Machine-learning estimates, not calculations

formula & space group & case & functional & remark & result \\
\hline
4H-silicon carbide & - & Sc–F defect pair (ScC–FC) & surrogate DFT-HSE06 & - & pair binding energy (positive means attraction) for (F$_{C}$-Sc$_{C}$)$^{•}$ formed from F$_{C}^{•}$ + Sc$_{C}^{×}$ 2.02 eV \\
C & Fd-3m & vacancy of C next to interstitial Li & ML-DFT-HSE06 & - & pair binding energy (positive means attraction) for neutral pair from neutral constituents 7.14 eV \\
cadmium telluride (CdTe) & F$\bar{4}$3m & diffusion of interstitial Ca, zinc-blende, q = +2 & ML-estimated DFT-r2SCAN & - & migration barrier 0.98 eV \\
gallia (Ga$_2$O$_3$) & C2/m & diffusion of interstitial Br, β-phase, q = +3 & ML-DFT-r2SCAN & - & migration barrier 0.73 eV \\
θ-aluminium oxide & - & Ti–As defect pair (TiAl–AsAl) & surrogate DFT-HSE06 & shallow levels aren't counted & (-2/-3) thermodynamic transition level above the valence band edge 6.52 eV \\
zincblende gallium(III) phosphide & - & Be–Ba defect pair (BeGa–BaGa) & ML-estimated DFT-HSE06 & shallow levels aren't counted & (+1/0) thermodynamic transition level above the valence band edge 0 eV \\
2H-molybdenum(IV) sulfide & - & Se–F defect pair (SeS–FS) & surrogate DFT-HSE06 & shallow levels aren't counted & (+1/0) thermodynamic transition level above the valence band edge 0.54 eV \\
CuAu-I ordered InGaAs$_2$ & P$\bar{4}$m2 & Sn–Na defect pair (SnIn–NaGa), an ordered alloy & ML-predicted DFT-HSE06 & - & pair binding energy (positive means attraction) for Fermi level at the conduction band minimum 0.57 eV \\